Provenance: each value below was estimated by a machine-learned model emulating the named method, and none was calculated or measured. Some random noise has been added.

[surrogate HSE06] The binding energy (neutral defects, isolated defects minus complex) for a F–Bi defect pair (F_P–Bi_P) in GaP (gallium phosphide) is 0.6 eV.
Modelling the Ru(0001)-on-PdCoO₂(01-12) interface carrying Cl impurities at 2.9e14 cm⁻² (remark: this method has passed no lab check, and failed one on pairs that react) with surrogate r²SCAN+rVV10, one finds that the work of adhesion (energy per area to part the interface into relaxed surfaces, leaving the impurity where the energy is lower) is 0.6 J/m2.
We report the surrogate r²SCAN+rVV10 relaxed separation energy per unit area for the interface between Ag(111) and TiN(001) containing 13.2 atoms/nm² of O (remark: this method has passed no lab check, and failed one on pairs that react) as 1.2 J/m2.
Question: For an extra F atom between lattice sites at the PdCu₃/Si(111) interface (remark: an idealized interface), what is the segregation energy (dopant energy at the best interface site minus that inside the semiconductor) in surrogate r2SCAN? Answer: -0.84 eV.
We report the surrogate r²SCAN+rVV10 separation energy per unit area (after relaxation, impurity kept on the side that minimizes the energy) for an overlayer of Co(0001) on SrO-terminated SrTiO₃(001) with O at a dose of 1.3e15 cm^-2 at the buried interface (remark: this method failed a lab check: a work of adhesion's change between two substrates) as 0.78 J/m2.
For a complex of the lithium interstitial and antimony replacing oxygen in monoclinic zirconium(IV) oxide, the pairing energy (neutral defects, energy cost of separating the pair) expected from surrogate HSE06 is 2.3 eV.
The surrogate HSE06 prediction for the binding energy (neutral pair relative to its separate neutral parts, positive if bound) of the 1NN complex of Na on the Mo sublattice with the La-on-Mo substitution in 1L-MoS₂ is 0.8 eV.
The short answer is that the surrogate r²SCAN+rVV10 relaxed work of separation (cost per unit area of detaching the film, with the impurity on the more favourable face) for a film of Ru(0001) on β-silicon nitride-type Si₃N₄(10-10) with 12.5 atoms/nm² of F at the interface (remark: this method failed its lab check) is 2.15 J/m2.
[surrogate r2SCAN] The relaxed work of separation (impurity left on the energetically preferred surface) for K(110) bonded to rock salt-type TaN(110) with 6.5 atoms of Cr per square nanometre in between (remark: not checked against measurements) is 0.55 J/m2.
The surrogate HSE06 prediction for the E_bind (energy cost of separating the pair) for neutral defects of interstitial Al next to interstitial Cl in anatase TiO2 (I41/amd) is about 3.69 eV.
Based on surrogate r2SCAN, the dopant segregation energy (positive if the dopant prefers the semiconductor interior to every interface site) for an extra Li atom between lattice sites at the buried interface of WN (WC type)-covered Si(110) (remark: an idealized interface) is estimated at -1.3 eV.
At the surrogate r2SCAN level, the segregation energy (dopant energy at the best interface site minus that inside the semiconductor) for a substitutional Zn atom at an interface site in the Ir/SiGe(110) stack (remark: an idealized interface) is -1.5 eV.
